1. NbIr5Al4 intermetallic [P4/mmm]: ML-PBEsol ρ(300 K) 7.5 μΩ·cm
2. BP(100) [F-43m] with a Fe(111) [Im-3m] overlayer: ML-r²SCAN+rVV10 with HSE06 band edges (remark: this method failed a lab check) E_c − E_F at the interface 1.08 eV